Estimated by a model fitted to DFT

MoSi2(001) deposited on Nb3Si(100) was studied in surrogate r²SCAN+rVV10, where its work of separation per unit area equals 3.9 J m-2.

YB2(10-11) deposited on W5Si3(100) was studied in surrogate r²SCAN+rVV10, where its work of separation per unit area equals 2.74 J m-2.

SrMg2Sb2(0001) deposited on KLuS2(0001) was studied in surrogate r²SCAN+rVV10, where its work of separation per unit area equals 0.24 J m-2.

P-3m1 Ho2O2Se(0001) on I4/mmm Bi2O2Se(112) was studied in surrogate r²SCAN+rVV10, where its work of separation per unit area equals 0.66 J m-2.

Within surrogate r²SCAN+rVV10, Au(111) on ZrC(110) (rock salt structure) (remark: this method has passed no lab check, and failed one on pairs that react) is found to have an interface separation energy of 2.97 J m-2.

Within surrogate r²SCAN+rVV10, Pnma NiGe(001) on P-3m1 BaMg2As2(10-11) (remark: this method failed a lab check: work of separation) is found to have a work of separation per unit area of 0.98 J m-2.

P-3m1 PtSe2(0001) on P63/mcm Ti5Si3(0001) was studied in surrogate r²SCAN+rVV10, where its work of separation per unit area equals 2.19 J m-2.

AlF3(0001) deposited on Ge(100) was studied in surrogate r²SCAN+rVV10, where its work of separation per unit area equals 0.57 J m-2.